Estimates, from a fitted model

# ML-estimated linear thermal expansion coefficient [ppm/K]; ML-estimated melting point [K]; ML-estimated thermal conductivity [W/(m K)]; ML-estimated highest zone-centre phonon frequency [cm-1]
Lu0.88Dy0.12VO4 = 4.5 2027 6.7 900
La2Mn2Be3Ge7O22 = 4.6 1588 2.6 970
Li0.03Na0.97H = 55.4 762 5.2 610
KBeVO4 = 18.7 1330 3.2 1000
TbRe2GaN = 8.0 2011 12 560
Ni0.35Zn0.65O = 11.7 1868 7.7 530
Cl3OSb = 26.6 401 1.1 850
Cu(CN)2 = 13.6 552 2.3 2400
Nb5GeB2 = 7.6 2652 33 570
RbBiF4 = 25.1 904 0.80 420
Ir2N2O [Cmc21] = 5.3 1554 25 850
Y6Te2O15 = 8.5 2288 2.5 780
CrAgTe2 = 11.4 1119 0.64 230
SnFe(PO4)2 = 8.2 1358 3.1 1200
Si0.96Ge0.04O2 = 11.9 1442 4.9 1200
Ce2Gd2Ga12Ge3O31 = 6.3 1705 2.5 860